{"formula": "SiGe3N4O2", "sg": "Cmc2_1", "case": "at 300 K", "xc": "ML-DFT (r2SCAN)", "tunnelling contribution as a percentage of thermal conductivity": 0.3}
{"formula": "Ba2InGaSe5", "sg": "Cmc2_1", "case": "at 300 K", "xc": "ML-r2SCAN+rVV10", "tunnelling contribution as a percentage of thermal conductivity": 19.9}
{"formula": "Sr5Sb3F", "sg": "I4/mcm", "case": "at 300 K", "xc": "ML-r2SCAN+rVV10", "tunnelling contribution as a percentage of thermal conductivity": 19.5}
{"formula": "Ba4SiO6", "sg": "R-3c", "case": "at 300 K", "xc": "ML-DFT (r2SCAN)", "tunnelling contribution as a percentage of thermal conductivity": 19.1}
{"formula": "BeAs2", "sg": "I4_122", "case": "at 300 K", "xc": "ML-r2SCAN+rVV10", "tunnelling contribution as a percentage of thermal conductivity": 0.3}
{"formula": "InAgGe2Te4S3", "sg": "Pm", "case": "at 300 K", "xc": "ML-r2SCAN+rVV10", "tunnelling contribution as a percentage of thermal conductivity": 13.5}
{"formula": "C13H13BrN2O4", "sg": "C2", "case": "at 300 K", "xc": "ML-r2SCAN+rVV10", "tunnelling contribution as a percentage of thermal conductivity": 23.3}
{"formula": "BiNiO3", "sg": "P21/c", "case": "at 300 K", "xc": "ML-DFT (r2SCAN)", "tunnelling contribution as a percentage of thermal conductivity": 13.4}
{"formula": "Al3Y5O12", "sg": "I2_12_12_1", "case": "at 300 K", "xc": "ML-DFT (r2SCAN)", "tunnelling contribution as a percentage of thermal conductivity": 10.6}
{"formula": "FeMn2(PO4)2", "sg": "P-1", "case": "at 300 K", "xc": "ML-r2SCAN+U", "tunnelling contribution as a percentage of thermal conductivity": 11.0}
{"formula": "NaScSi", "sg": "P4/nmm", "case": "at 300 K", "xc": "ML-DFT (r2SCAN)", "tunnelling contribution as a percentage of thermal conductivity": 4.2}
{"formula": "Sr9Cu2Mg4O14", "sg": "C2/m", "case": "at 300 K", "xc": "ML-DFT (r2SCAN)", "tunnelling contribution as a percentage of thermal conductivity": 14.1}
{"formula": "AgPS2", "sg": "R-3", "case": "at 300 K", "xc": "ML-DFT (r2SCAN)", "tunnelling contribution as a percentage of thermal conductivity": 20.0}
{"formula": "SrFeTeO6", "sg": "C2", "case": "at 300 K", "xc": "ML-r2SCAN+U", "tunnelling contribution as a percentage of thermal conductivity": 3.7}
{"formula": "Hf2N2Te", "sg": "P-3m1", "case": "at 300 K", "xc": "ML-DFT (r2SCAN)", "tunnelling contribution as a percentage of thermal conductivity": 0.8}
{"formula": "ZnB12C2", "sg": "R-3m", "case": "at 300 K", "xc": "ML-DFT (r2SCAN)", "tunnelling contribution as a percentage of thermal conductivity": 2.2}
{"formula": "MgMnAl2O5", "sg": "P-1", "case": "at 300 K", "xc": "ML-r2SCAN+U", "tunnelling contribution as a percentage of thermal conductivity": 5.2}
{"formula": "Tb3Sn6P3O20", "sg": "P1", "case": "at 300 K", "xc": "ML-DFT (r2SCAN)", "tunnelling contribution as a percentage of thermal conductivity": 24.5}
{"formula": "Cu2InAlRb3Te", "sg": "P1", "case": "at 300 K", "xc": "ML-DFT (r2SCAN)", "tunnelling contribution as a percentage of thermal conductivity": 18.8}
{"formula": "Ba3SrTe6", "sg": "I-4m2", "case": "at 300 K", "xc": "ML-r2SCAN+rVV10", "tunnelling contribution as a percentage of thermal conductivity": 11.5}
{"formula": "Sr26PbO27", "sg": "Fm-3m", "case": "at 300 K", "xc": "ML-DFT (r2SCAN)", "tunnelling contribution as a percentage of thermal conductivity": 17.3}
{"formula": "Tl2Zn2Sb3I3", "sg": "Cc", "case": "at 300 K", "xc": "ML-r2SCAN+rVV10", "tunnelling contribution as a percentage of thermal conductivity": 25.8}
{"formula": "Na3Ca2TaO6", "sg": "Fddd", "case": "at 300 K", "xc": "ML-DFT (r2SCAN)", "tunnelling contribution as a percentage of thermal conductivity": 9.5}
{"formula": "Mn4NiBi2PbO13", "sg": "P-1", "case": "at 300 K", "xc": "ML-r2SCAN+U", "tunnelling contribution as a percentage of thermal conductivity": 24.9}